Calculated results with some random noise added

Calculations on the H-Mg pair (H$_{\mathrm{i}}$–Mg$_{\mathrm{Hf}}$) in m-HfO$_2$ with approximate HSE06 yield a binding energy (positive if they attract) (Mg_Hf(-2) + H_i(+1) → Mg_Hf–H_i(-1)) of 1.32 eV. With approximate HSE06, we obtain for the N-Ga pair (N$_{\mathrm{O}}$–Ga$_{\mathrm{Al}}$) in theta-Al$_2$O$_3$ a binding energy (positive if they attract) (Ga_Al(0) + N_O(-1) → Ga_Al–N_O(-1)) of 0.33 eV. Calculations on S on C's site next to a vacancy of C in 4H-SiC in P63mc with approximate HSE06 yield a binding energy (positive if they attract) (S_C(+1) + v_C(0) → S_C–v_C(+1)) of 2.19 eV. Calculations on C on O's site next to C on O's site in β-Ga2O3 in C2/m with approximate HSE06 yield a binding energy (positive if they attract) (C_O(-1) + C_O(0) → C_O–C_O(-1)) of 3.23 eV. Calculations on Cd on Ga's site next to Fe on Ga's site in wurtzite GaN in P63mc with approximate HSE06 yield a binding energy (positive if they attract) (Fermi level at the valence band's top) of 0.63 eV.